Properties predicted by machine learning for real and hypothetical materials (not calculations).

Calculations on the (10-11) surface of CdSc7Br12 (R-3) (from the bulk band edges) with ML-DFT (r2SCAN) yield an E_vac − E_VBM of 3.89 eV.

Calculations on the WP₃O₉ (101) surface (Cc) (from the bulk band edges) with ML-r2SCAN+U yield an E_vac − E_VBM of 6.45 eV.

Calculations on the Y₄Ge₂B₂S₁₃ (010) surface (P1̄) (from the bulk band edges) with ML-r2SCAN+rVV10 yield an E_vac − E_VBM of 6.48 eV.

Calculations on the Cu₂Mn₃Te₄ (110) surface (Pbcn) (from the bulk band edges) with ML-hybrid DFT (HSE06) yield an E_vac − E_VBM of 5.39 eV.

Calculations on the Ca₃ScRhO₆ (022̄1) surface (R3̄c) (from the bulk band edges) with ML-hybrid DFT (HSE06) yield an E_vac − E_VBM of 4.98 eV.

With ML-r2SCAN+rVV10, we obtain for the KHg₂(SO₃)Cl₃ (010) surface (Cmc2₁) (from the bulk band edges) an E_vac − E_VBM of 7.13 eV.

Calculations on the (100) surface of Cu2Te2WCl2 (Pnma) (from the bulk band edges) with ML-DFT (r2SCAN) yield an E_vac − E_VBM of 5.26 eV.

Calculations on the BeHfN₂ (102) surface (I4̄2d) (from the bulk band edges) with ML-DFT (r2SCAN) yield an E_vac − E_VBM of 4.58 eV.

Calculations on the AlAsO₄ (110) surface (Cmmm) (from the bulk band edges) with ML-DFT (r2SCAN) yield an E_vac − E_VBM of 8.66 eV.

Calculations on the (0001) surface of PbPuF6 (R-3m) (from the bulk band edges) with ML-r2SCAN+U yield an E_vac − E_VBM of 7.62 eV.

Calculations on the (111) surface of Sr3HfO5 (Fm-3m) (from the bulk band edges) with ML-DFT (r2SCAN) yield an E_vac − E_VBM of 3.58 eV.

Calculations on the Fe(SO₃)F (100) surface (P2₁/c) (from the bulk band edges) with ML-r2SCAN+U yield an E_vac − E_VBM of 7.43 eV.

With ML-hybrid DFT (HSE06), we obtain for the K₂ZnI₄ (110) surface (P4̄3m) (from the bulk band edges) an E_vac − E_VBM of 6.32 eV.

With ML-hybrid DFT (HSE06), we obtain for the BaGeWO₆ (0001) surface (P312) (from the bulk band edges) an E_vac − E_VBM of 5.03 eV.

Calculations on the Ba₅Se₄O (105) surface (Immm) (from the bulk band edges) with ML-hybrid DFT (HSE06) yield an E_vac − E_VBM of 4.60 eV.

Calculations on the RaLu₂Se₄ (100) surface (Pnma) (from the bulk band edges) with ML-DFT (r2SCAN) yield an E_vac − E_VBM of 4.12 eV.

Calculations on the CuBe₉O₁₀ (010) surface (P1̄) (from the bulk band edges) with ML-r2SCAN+U yield an E_vac − E_VBM of 6.01 eV.

With ML-DFT (r2SCAN), we obtain for the Nd₂Ge₂O₇ (010) surface (P2₁/c) (from the bulk band edges) (remark: 4f levels left out) an E_vac − E_VBM of 7.05 eV.

With ML-hybrid DFT (HSE06), we obtain for the (10-3) surface of CaBi4O8 (P-1) (from the bulk band edges) an E_vac − E_VBM of 5.27 eV.

Calculations on the Ni₃TiO₅ (011) surface (P2₁/c) (from the bulk band edges) with ML-DFT (r2SCAN) yield an E_vac − E_VBM of 5.50 eV.

Calculations on the Rb₂Mg₃Te₄ (100) surface (Pm) (from the bulk band edges) with ML-r2SCAN+rVV10 yield an E_vac − E_VBM of 3.97 eV.

With ML-hybrid DFT (HSE06), we obtain for the RaSn(PO₄)₂ (201) surface (C2/m) (from the bulk band edges) an E_vac − E_VBM of 8.78 eV.

With ML-DFT (r2SCAN), we obtain for the K₃NaN₂O₆F₂ (112̄0) surface (P3̄m1) (from the bulk band edges) an E_vac − E_VBM of 5.94 eV.

Calculations on the ScCrF₅ (110) surface (Pnma) (from the bulk band edges) with ML-r2SCAN+U yield an E_vac − E_VBM of 5.64 eV.

Calculations on the CaHfTlAsO₆ (010) surface (C2) (from the bulk band edges) with ML-hybrid DFT (HSE06) yield an E_vac − E_VBM of 6.73 eV.

Calculations on the CuCrTaO₆ (100) surface (P4₂nm) (from the bulk band edges) with ML-r2SCAN+U yield an E_vac − E_VBM of 7.22 eV.

Calculations on the (31-1) surface of Mg2Ga2O5 (P21/m) (from the bulk band edges) with ML-r2SCAN+U yield an E_vac − E_VBM of 6.43 eV.

With ML-hybrid DFT (HSE06), we obtain for the Pb₅La₂S₈ (110) surface (C2/m) (from the bulk band edges) an E_vac − E_VBM of 5.14 eV.

With ML-r2SCAN+rVV10, we obtain for the HgMg₄S₅ (112̄0) surface (R3m) (from the bulk band edges) an E_vac − E_VBM of 5.84 eV.

Calculations on the Rb₂Na₂GeS₄ (100) surface (C2/c) (from the bulk band edges) with ML-r2SCAN+rVV10 yield an E_vac − E_VBM of 4.49 eV.

Calculations on the MnSnGeO₆ (110) surface (P4₂nm) (from the bulk band edges) with ML-r2SCAN+U yield an E_vac − E_VBM of 7.85 eV.

With ML-hybrid DFT (HSE06), we obtain for the (011) surface of Ba2NiTeO6 (P-1) (from the bulk band edges) an E_vac − E_VBM of 5.61 eV.